{"compound": "V8N(100)/MgF2(100) interface", "method": "ML-r²SCAN+rVV10", "remark": "this method failed a lab check", "work of separation (WoS) [J/m2]": 1.09}
{"compound": "YCu5(10-10)/Al(111) interface", "method": "ML-r²SCAN+rVV10", "remark": "this method failed a lab check", "work of separation (WoS) [J/m2]": 2.66}
{"compound": "NbP(001)/AgScSe2(10-10) interface", "method": "ML-r²SCAN+rVV10", "remark": "this method failed a lab check", "work of separation (WoS) [J/m2]": 2.42}
{"compound": "ZnSe(110)/Pd2Si(0001) interface", "method": "ML-r²SCAN+rVV10", "remark": "this method failed a lab check", "work of separation (WoS) [J/m2]": 1.18}
{"compound": "NbO(100)/Ga2AsP(100) [zincblende (110)] interface, lattice match 2", "method": "ML-r²SCAN+rVV10", "remark": "this method failed a lab check", "work of separation (WoS) [J/m2]": 2.47}
{"compound": "CaS(100)/In(110) interface", "method": "ML-r²SCAN+rVV10", "remark": "this method failed a lab check", "work of separation (WoS) [J/m2]": 0.53}
{"compound": "KI(100)/BaPd(010) interface", "method": "ML-r²SCAN+rVV10", "remark": "this method failed a lab check", "work of separation (WoS) [J/m2]": 0.41}
{"compound": "Sr2TiO4(001)/t-HfO2(100) interface, lattice match 2", "method": "ML-r²SCAN+rVV10", "remark": "this method failed a lab check", "work of separation (WoS) [J/m2]": 1.66}